# Neural-network predictions (not simulated directly)

ML-r²SCAN run on TaYSrBaO6 (P4_2/n) (remark: without LO-TO splitting) finished: maximum zone-center phonon frequency (no LO-TO splitting) = 828 1/cm
ML-r²SCAN run on Al3LuC3 (Pbca) (remark: without LO-TO splitting) finished: maximum zone-center phonon frequency (no LO-TO splitting) = 881 1/cm
ML-r2SCAN+rVV10 run on BeSrBrCl3 (P6_222) (remark: without LO-TO splitting) finished: maximum zone-center phonon frequency (no LO-TO splitting) = 618 1/cm
ML-r2SCAN+U run on cupric molybdate (Imma) (remark: without LO-TO splitting) finished: maximum zone-center phonon frequency (no LO-TO splitting) = 950 1/cm
ML-PBE0 run on Bi3O5 (P-1) (remark: without LO-TO splitting) finished: maximum zone-center phonon frequency (no LO-TO splitting) = 652 1/cm
ML-r²SCAN run on CsCl-type AlY (remark: without LO-TO splitting) finished: maximum zone-center phonon frequency (no LO-TO splitting) = 228 1/cm
ML-r2SCAN+rVV10 run on CsAlS2 (P63/mmc) (remark: without LO-TO splitting) finished: maximum zone-center phonon frequency (no LO-TO splitting) = 472 1/cm
ML-r2SCAN+U run on strontium manganese trioxide (P6_3/mmc) (remark: without LO-TO splitting) finished: maximum zone-center phonon frequency (no LO-TO splitting) = 785 1/cm
ML-r²SCAN run on Ga2Sc6CO (Fm-3m) (remark: without LO-TO splitting) finished: maximum zone-center phonon frequency (no LO-TO splitting) = 595 1/cm
ML-r2SCAN+rVV10 run on CdBe4Te4O (Imm2) (remark: without LO-TO splitting) finished: maximum zone-center phonon frequency (no LO-TO splitting) = 745 1/cm
ML-r2SCAN+rVV10 run on HfRb2Se3 (C2/c) (remark: without LO-TO splitting) finished: maximum zone-center phonon frequency (no LO-TO splitting) = 254 1/cm
ML-r²SCAN run on ThEuSi2O7 (C2) (remark: without LO-TO splitting) finished: maximum zone-center phonon frequency (no LO-TO splitting) = 1006 1/cm
ML-r²SCAN run on ZrCaBa2H2O4 (P4/mmm) (remark: without LO-TO splitting) finished: maximum zone-center phonon frequency (no LO-TO splitting) = 1275 1/cm
ML-r²SCAN run on La3AlO6 (R-3) (remark: without LO-TO splitting) finished: maximum zone-center phonon frequency (no LO-TO splitting) = 629 1/cm
ML-r2SCAN+rVV10 run on ordered HgSn0.5Si0.5As2 (I-42m) (remark: without LO-TO splitting) finished: maximum zone-center phonon frequency (no LO-TO splitting) = 374 1/cm
ML-r²SCAN run on Cu2ZrLa (P4/mmm) (remark: without LO-TO splitting) finished: maximum zone-center phonon frequency (no LO-TO splitting) = 190 1/cm
ML-r²SCAN run on MgCaGeO4 (Cmcm) (remark: without LO-TO splitting) finished: maximum zone-center phonon frequency (no LO-TO splitting) = 798 1/cm
ML-r2SCAN+rVV10 run on CoLi6S4 (Pnma) (remark: without LO-TO splitting) finished: maximum zone-center phonon frequency (no LO-TO splitting) = 452 1/cm
ML-r²SCAN run on Sc4InAgSe8 (F-43m) (remark: without LO-TO splitting) finished: maximum zone-center phonon frequency (no LO-TO splitting) = 290 1/cm
ML-r²SCAN run on Cu2BaGeS4 (P3_221) (remark: without LO-TO splitting) finished: maximum zone-center phonon frequency (no LO-TO splitting) = 398 1/cm
ML-r2SCAN+U run on Cs2CrCoAuF13 (C2/m) (remark: without LO-TO splitting) finished: maximum zone-center phonon frequency (no LO-TO splitting) = 683 1/cm
ML-r2SCAN+U run on FeCaSb4O12 (P2/m) (remark: without LO-TO splitting) finished: maximum zone-center phonon frequency (no LO-TO splitting) = 778 1/cm
ML-r²SCAN run on Bi2Ca3Rb2O9 (P1) (remark: without LO-TO splitting) finished: maximum zone-center phonon frequency (no LO-TO splitting) = 611 1/cm
ML-r²SCAN run on pyrochlore Zr2Dy2O7 (remark: without LO-TO splitting) finished: maximum zone-center phonon frequency (no LO-TO splitting) = 784 1/cm
ML-r²SCAN run on NpPO4F2 (Pmmn) (remark: without LO-TO splitting) finished: maximum zone-center phonon frequency (no LO-TO splitting) = 1147 1/cm
ML-r²SCAN run on wurtzite-stannite copper cadmium tin sulphide (remark: without LO-TO splitting) finished: maximum zone-center phonon frequency (no LO-TO splitting) = 349 1/cm
ML-r2SCAN+U run on TeO5Sb (P2_12_12_1) (remark: without LO-TO splitting) finished: maximum zone-center phonon frequency (no LO-TO splitting) = 863 1/cm
ML-r²SCAN run on InCrCsSe3 (P-1) (remark: without LO-TO splitting) finished: maximum zone-center phonon frequency (no LO-TO splitting) = 273 1/cm
ML-r²SCAN run on CuLa3PS7 (I2_12_12_1) (remark: without LO-TO splitting) finished: maximum zone-center phonon frequency (no LO-TO splitting) = 514 1/cm
ML-r²SCAN run on Er8Te7SO32F8 (P-1) (remark: without LO-TO splitting) finished: maximum zone-center phonon frequency (no LO-TO splitting) = 1047 1/cm
ML-r2SCAN+rVV10 run on Pa2Li2PoS7 (C2/m) (remark: without LO-TO splitting) finished: maximum zone-center phonon frequency (no LO-TO splitting) = 366 1/cm
ML-r2SCAN+rVV10 run on InLaRa2Se5 (Cmc2_1) (remark: without LO-TO splitting) finished: maximum zone-center phonon frequency (no LO-TO splitting) = 235 1/cm